All results below come from a machine-learned surrogate that estimates what the named method would give; none is a calculation or measurement. Some random noise has been added.

Property: interface segregation energy; system: interstitial Pd at an interface site in the HfSi/SiGe(001) stack (remark: an idealized interface); estimated r2SCAN value: -1.8 eV.
Estimated r2SCAN predicts the segregation energy (final minus initial energy as the dopant leaves the semiconductor interior for the best interface site) for an interface between Ba and Si(001) containing a single Ni interstitial (remark: an idealized interface) to be about -1.1 eV.
According to estimated r2SCAN, the interfacial dopant segregation energy for an extra Pt atom between lattice sites at the boundary between Si(111) and a film of ZrC (rock salt) (remark: an idealized interface) equals -1.9 eV.
Entry for substitutional As located at the Si(110)/PdSn4 boundary (remark: an idealized interface): estimated r2SCAN segregation energy (best interface site versus semiconductor bulk, negative values favour pile-up) = -0.94 eV.
Applied to the Cr_i defect where Fe3Si (D03) meets Si(111) (remark: an idealized interface), estimated r2SCAN gives the dopant segregation energy as -2.7 eV.
Entry for N occupying one Si site in the interfacial region of Ca/Si(001) (remark: an idealized interface): estimated r2SCAN segregation energy (negative when the best interface site is more stable than a site inside the semiconductor) = about -3.48 eV.
For Hf at an interstitial site at the interface of Ge(001) with an overlayer of Hf5Si3 (remark: an idealized interface), we find the estimated r2SCAN interfacial segregation energy to be -2.66 eV.
The estimated r2SCAN number for the minimum segregation energy (interface minus semiconductor interior, at the most favourable site) of substitutional S on the Si site where LaIr2 meets Si(110) (remark: an idealized interface) is -2.70 eV.
Note on the Ga_Si substitutional defect placed at the YIn3 (relaxed from COD 1539399)-on-Si(001) interface (remark: an idealized interface): best-site segregation energy with estimated r2SCAN is -0.9 eV.
As for the Al_Si substitutional defect at the junction of Cd (hcp) and Si(111) (remark: an idealized interface), the interfacial dopant segregation energy with estimated r2SCAN comes out at about -0.90 eV.
When a single vanadium interstitial sitting between the NiAl film and the Ge(110) surface (remark: an idealized interface) is treated with estimated r2SCAN, the dopant segregation energy is -2.63 eV.
